Estimated by a model fitted to DFT

BaSe(100) deposited on Al2TiO5(010) by estimated r2SCAN+rVV10 -> work of separation (WoS) 0.61 J/m2
CuPd(110) on B-ended TaB2(0001) (aluminium diboride structure) by estimated r2SCAN+rVV10 (remark: this method has passed no lab check, and failed one on pairs that react) -> interfacial cleavage energy 3.48 J/m2
NiSb(10-10) deposited on Na(111) by estimated r2SCAN+rVV10 -> work of separation (WoS) 1.39 J/m2
Ir3Si(110) deposited on Sr3BiN(110) by estimated r2SCAN+rVV10 (remark: this method failed a lab check: work of separation) -> work of separation (WoS) 2.55 J/m2